YNbB4 (space group Pmmm) by ML-DFT (r2SCAN) -> Im ε_inter at ħω = 0.5 eV 35.7
Al4GaCe3Ca2 (space group P-4m2, no. 115) by ML-DFT (r2SCAN) -> Im ε_inter at ħω = 0.5 eV 45.2
V2Pd7LaP2 (space group C2/m, no. 12) by ML-DFT (r2SCAN) -> Im ε_inter at ħω = 0.5 eV 58
InZn4Ru5 (space group P4/mmm, no. 123) by ML-DFT (r2SCAN) -> Im ε_inter at ħω = 0.5 eV 83
Zr2PTe (space group R3m) by ML-DFT (r2SCAN) -> Im ε_inter at ħω = 0.5 eV 19.4
Mo2Ga6Mn8Zr3 (space group I-42m, no. 121) by ML-DFT (r2SCAN) -> Im ε_inter at ħω = 0.5 eV 67
Al3GaCuGe2Au2 (space group R-3m) by ML-DFT (r2SCAN) -> Im ε_inter at ħω = 0.5 eV 53
YCa2Pd2 (space group C2/m) by ML-DFT (r2SCAN) -> Im ε_inter at ħω = 0.5 eV 60
TiAgFe6 (space group R-3m, no. 166) by ML-DFT (r2SCAN) -> Im ε_inter at ħω = 0.5 eV 71
Zn2AlCu2 (space group C2/m, no. 12) by ML-DFT (r2SCAN) -> Im ε_inter at ħω = 0.5 eV 38.2
RuAuTa4C2 (space group P-6m2, no. 187) by ML-DFT (r2SCAN) -> Im ε_inter at ħω = 0.5 eV 63
PtNbP2 (space group P6_3/mmc, no. 194) by ML-DFT (r2SCAN) -> Im ε_inter at ħω = 0.5 eV 28.3
Al4In3V2 (space group C2/m, no. 12) by ML-DFT (r2SCAN) -> Im ε_inter at ħω = 0.5 eV 42.2
Sn3ZrTi3Ge2 (space group I-4m2, no. 119) by ML-DFT (r2SCAN) -> Im ε_inter at ħω = 0.5 eV 51
CuZnCoTi (space group Pmmm, no. 47) by ML-DFT (r2SCAN) -> Im ε_inter at ħω = 0.5 eV 48
Pt6Pd2Sb (space group C2/m, no. 12) by ML-DFT (r2SCAN) -> Im ε_inter at ħω = 0.5 eV 140
Al7Sr2 (space group P-3m1, no. 164) by ML-DFT (r2SCAN) -> Im ε_inter at ħω = 0.5 eV 94
Ag2Mg7 (space group P-3m1, no. 164) by ML-DFT (r2SCAN) -> Im ε_inter at ħω = 0.5 eV 74
La4In2NiPdPt2 (space group Amm2) by ML-DFT (r2SCAN) -> Im ε_inter at ħω = 0.5 eV 67
Sr2PdSi6 (space group P-3m1) by ML-DFT (r2SCAN) -> Im ε_inter at ħω = 0.5 eV 36.6
Ca6CoRh (space group R-3) by ML-DFT (r2SCAN) -> Im ε_inter at ħω = 0.5 eV 58
LaPd9Ga2 (space group P4/mmm) by ML-DFT (r2SCAN) -> Im ε_inter at ħω = 0.5 eV 61
Al3Ni12Hf (space group P4/mmm, no. 123) by ML-DFT (r2SCAN) -> Im ε_inter at ħω = 0.5 eV 43.5
CuPt6IrSi4 (space group P-43m, no. 215) by ML-DFT (r2SCAN) -> Im ε_inter at ħω = 0.5 eV 42.1
Sc2Co2Nb2ZnAl (space group P-4m2) by ML-DFT (r2SCAN) -> Im ε_inter at ħω = 0.5 eV 47
Ir5CoZr6 (space group Cmmm, no. 65) by ML-DFT (r2SCAN) -> Im ε_inter at ħω = 0.5 eV 81
Pt2Ga2Mg2Ca (space group Pm, no. 6) by ML-DFT (r2SCAN) -> Im ε_inter at ħω = 0.5 eV 69
Mn5CuZr (space group P4/mmm, no. 123) by ML-DFT (r2SCAN) -> Im ε_inter at ħω = 0.5 eV 54
Al2Rh3Mn (space group P6/mmm, no. 191) by ML-DFT (r2SCAN) -> Im ε_inter at ħω = 0.5 eV 48
Co4YTe (space group P4_2, no. 77) by ML-DFT (r2SCAN) -> Im ε_inter at ħω = 0.5 eV 44.3
InCoY2 (space group P4/mmm, no. 123) by ML-DFT (r2SCAN) -> Im ε_inter at ħω = 0.5 eV 25.3
HfZrGe2 (space group Cmmm) by ML-DFT (r2SCAN) -> Im ε_inter at ħω = 0.5 eV 55